Within ML-r2SCAN, AuAlGe (F-43m) is found to have a visible light transmittance of a 10 nm film of 23.2 %.
Nb4Si8Ni3Pt6W6 (No. 38) was studied in ML-r2SCAN, where its visible light transmittance of a 10 nm film equals 18.8 %.
Within ML-r2SCAN, Fe3Hf2Ge (No. 166) is found to have a visible light transmittance of a 10 nm film of 19.9 %.
Within ML-r2SCAN, La12Ni3Bi4Te4Pd6 (No. 8) is found to have a visible light transmittance of a 10 nm film of 33.0 %.
MoHf4O (No. 12) was studied in ML-r2SCAN, where its visible light transmittance of a 10 nm film equals 22.6 %.
Within ML-r2SCAN, Rh2GeZn3 (P-3m1) is found to have a visible light transmittance of a 10 nm film of 31.4 %.
AlZn10Ca (No. 47) was studied in ML-r2SCAN, where its visible light transmittance of a 10 nm film equals 12.4 %.
Within ML-r2SCAN, Au9InPt2 (No. 123) is found to have a visible light transmittance of a 10 nm film of 32.4 %.
Ba6Si3PdAu2 (P63/mmc) was studied in ML-r2SCAN, where its visible light transmittance of a 10 nm film equals 35.6 %.
Within ML-r2SCAN, TaHf5Si4 (No. 83) is found to have a visible light transmittance of a 10 nm film of 26.1 %.
SnRhAg2 (No. 123) was studied in ML-r2SCAN, where its visible light transmittance of a 10 nm film equals 31.2 %.
Within ML-r2SCAN, SrHf2S4 (Cmcm) is found to have a visible light transmittance of a 10 nm film of 64.3 %.
Within ML-r2SCAN, Sr8MnAl9In3 (Immm) is found to have a visible light transmittance of a 10 nm film of 25.3 %.
AlPtTa (No. 107) was studied in ML-r2SCAN, where its visible light transmittance of a 10 nm film equals 19.6 %.
InAg2Mg (No. 123) was studied in ML-r2SCAN, where its visible light transmittance of a 10 nm film equals 16.3 %.
Within ML-r2SCAN, WNpC2 (No. 194) is found to have a visible light transmittance of a 10 nm film of 26.4 %.